Estimated by a model fitted to DFT

[ML-estimated HSE06] zincblende CdTe, Liᵢ-Naᵢ pair: binding energy Eb (positive = bound) for neutral defects = -0.28 eV
[ML-HSE06] 4H-SiC, Ga(Si)-Ge(C) pair (remark: shallow levels aren't counted): (0/+1) CTL above the VBM = 0.3 eV
[ML-estimated HSE06] low quartz (SiO₂), As(Si)-Liᵢ pair (remark: shallow levels aren't counted): (-2/0) CTL above the VBM = 7.29 eV
[estimated HSE06] HfZrO4 (Pc), La on Hf's site next to a vacancy of Zr, an ordered alloy (remark: shallow levels aren't counted): (0/+1) CTL above the VBM = 0.82 eV
[estimated HSE06] monoclinic HfO₂ (P2₁/c, no. 14), P(Hf)-W(Hf) pair (remark: shallow levels aren't counted): (+1/+2) CTL above the VBM = 3.56 eV
[ML-estimated r²SCAN] GaSb (F4̄3m, no. 216), diffusion of Ga-site Li via Ga vacancies, zinc-blende, charge state -3: migration barrier = 1.63 eV
[ML-predicted HSE06] wurtzite GaN (P63mc), P on N's site next to Ta on Ga's site (remark: shallow levels aren't counted): (0/+1) CTL above the VBM = 2.83 eV
[estimated HSE06] 2H-WS₂ (P6₃/mmc, no. 194), Be(W)-Mo(W) pair: binding energy Eb (positive = bound) for Be(W)′′ + Mo(W)× → (Be(W)–Mo(W))′′ = -0.11 eV